The following values are all machine-learning estimates of the named functional's results, rather than calculations or measurements. Some random noise has been added.

The ML-estimated r2SCAN number for the interfacial dopant segregation energy of Ru on Ge(110) with O at an interstitial site at the interface (remark: an idealized interface) is -0.5 eV.
Entry for substitutional Be on the Si site at the plane of contact between Re and Si(111) (remark: an idealized interface): ML-estimated r2SCAN segregation energy (energy change on moving the dopant from inside the semiconductor to its most stable interface site) = -2.1 eV.
The short answer is that the ML-estimated HSE06 defect-pair binding energy for the nearest-neighbour configuration of one O atom in place of a host N atom and an extra Co atom between lattice sites in wurtzite GaN (remark: all defects neutral) is about 1.29 eV.
Density functional theory with ML-estimated r2SCAN puts the segregation energy (negative when the best interface site is more stable than a site inside the semiconductor) for substitutional Bi at the interface of Ni3Ge on Si(111) (remark: an idealized interface) at -0.5 eV.
ML-estimated r2SCAN | S substituting for Si at the interface of SiGe(110) with an overlayer of Cr3Si (remark: an idealized interface) | segregation energy (dopant energy at the best interface site minus that inside the semiconductor) | about -1.84 eV
Our ML-estimated r2SCAN estimate of the relaxed work of adhesion for the Pd(111)/α-cristobalite-type SiO2(101) boundary decorated with 1.1e15 atoms/cm² of F (remark: not checked against measurements) is about 0.7 J/m².
Using ML-estimated r2SCAN, we find that the segregation energy per dopant atom for an interface between Ti and SiGe(110) containing substitutional P on the Si site (remark: an idealized interface) is about -1.82 eV.
For reference, the ML-estimated r2SCAN+rVV10 film-substrate work of separation (including relaxation, with the impurity remaining on the surface where it is more stable) for the Pt(001)/rock salt-type LiCl(001) stack with an amount of C equivalent to 1/2 ML between the layers (remark: this method failed a lab check: a work of adhesion's change between two substrates) is 0.51 J/m2.
We report the ML-estimated r2SCAN+rVV10 relaxed interfacial work of separation for the Ta(110)/Co2Si-type Ni2Si(100) stack with Mn at 3.9 atoms per nm² between the layers (remark: this method has passed no lab check, and failed one on pairs that react) as 4.8 J/m2.
When Ga at a site normally held by Ge placed at the Nb-on-Ge(111) interface (remark: an idealized interface) is treated with ML-estimated r2SCAN, the bulk-to-interface transfer energy (dopant energy at the best interface site minus that in the semiconductor) is -0.13 eV.
Entry for a layer of Ir(001) on a substrate of VN(110) (rock salt structure) with 0.85 ML of Ti sandwiched between them (remark: this method has passed no lab check, and failed one on pairs that react): ML-estimated r2SCAN+rVV10 relaxed separation energy per unit area = 5.3 J/m².
Next is Sn occupying one Si site at the interface of Si(001) with an overlayer of amorphous Y0.8Sr0.2O1.4 (remark: an idealized interface; a learned potential made the glass), where ML-estimated r2SCAN puts the interfacial dopant segregation energy at -0.6 eV.
Estimated pairing energy (isolated neutral defects minus neutral pair, positive if bound) for a substitutional Cu atom adjacent to a single vacancy in germanium (ML-estimated HSE06): 0.95 eV.
Turning to a defect pair in Si (Fd-3m) with substitutional Bi next to the Sc-on-Si substitution, the ML-estimated HSE06 binding energy (separated minus paired, all defects neutral) amounts to 2.4 eV.
ML-estimated r2SCAN+rVV10 | Ta(110) bonded to Ti-ended Ti5Si3(0001) (Mn5Si3 structure) with 4.9 atoms/nm² of H in between (remark: this method has passed no lab check, and failed one on pairs that react) | relaxed adhesion energy (work per area to split the interface, minimized over which surface keeps the impurity) | about 3.1 J/m²
Going by ML-estimated HSE06, the neutral complex binding energy for substitutional Sr on the Si site in the first coordination shell of interstitial Ta in Si (Fd-3m) should be 2.52 eV.
Estimated relaxed interfacial work of separation for the In(101)/LaGaO3(120) (orthorhombic perovskite structure) boundary decorated with 7.4e14 B atoms per square centimetre (remark: not checked against measurements) (ML-estimated r2SCAN): 0.61 J/m².
